Machine-learning estimates, not calculations

- monoclinic HfO2, Ta_Hf-W_Hf complex: ML-HSE06 binding energy of the pair in charge state 0 0.11 eV
- tetragonal SrTiO3 in I4/mcm, N on O's site next to Nb on Ti's site: ML-estimated HSE06 energy gain upon N_O(+7) + Nb_Ti(+1) → N_O–Nb_Ti(+8) -0.24 eV
- α-Al2O3, nearest-neighbour pair of Sc substituting for Al and C at an interstitial site: ML-predicted HSE06 binding energy (positive if they attract) (Fermi level at the conduction band's bottom) 0.67 eV
- germanium, Ru substituting for Ge directly beside As at a site normally held by Ge: ML-predicted HSE06 energy lowering upon pairing, As_Ge(+1) + Ru_Ge(+1) → As_Ge–Ru_Ge(+2) -0.04 eV
- zinc-blende GaAs in F-43m, complex of Cd substituting for Ga and a single O atom replacing As at nearest-neighbour separation: ML-HSE06 binding energy (positive if they attract) (Cd_Ga(-1) + O_As(+1) → Cd_Ga–O_As(0)) 1.02 eV
- bixbyite Y2O3, Ga in place of one Y atom paired with a N_O substitution: ML-HSE06 binding energy associated with Ga_Y(0) + N_O(+4) → Ga_Y–N_O(+4) 1.75 eV
- In0.5Ga0.5As, with In and Ga in alternate (001) planes (the real alloy is mostly random), nearest-neighbour configuration of the Sr_Ga substitutional defect and the Zr_In substitutional defect: ML-HSE06 E_B (neutral) 0.93 eV
- bixbyite Sc2O3, single Fe atom replacing Sc directly beside substitutional F on the O site: ML-HSE06 pair binding energy at total charge -1 0.77 eV
- WSe2 in P63/mmc, 0 state of interstitial Ru atoms, bulk 2H: estimated r2SCAN migration energy 1.47 eV
- wurtzite AlN, Al vacancy beside Mn replacing an Al atom: ML-HSE06 energy gain upon Mn_Al(-1) + v_Al(-3) → Mn_Al–v_Al(-4) -1.37 eV
- MgO in Fm-3m, one S atom in place of a host O atom and C at a site normally held by O on neighbouring sites: ML-HSE06 binding energy (Fermi level at the valence band's top) -0.1 eV
- LaAlO3 in R-3c, interstitial cobalt diffusion, rhombohedral, charge +2: ML-estimated r2SCAN migration barrier 2.2 eV
- BAs, Ti_B-V_B pair in charge state -1, zinc-blende: ML-predicted r2SCAN rate-limiting migration barrier 3.63 eV
- ZrSiO4 in I41/amd, Sc on Zr's site next to interstitial H: ML-HSE06 binding energy at E_F = mid-gap 0.61 eV
- rutile TiO2 in P42/mnm, As replacing a Ti atom next to Si substituting for Ti: ML-HSE06 binding energy in the neutral charge state 0.09 eV
- alpha-quartz GeO2, Mg_Ge-P_Ge complex: ML-HSE06 charge-neutral pair binding energy 4.48 eV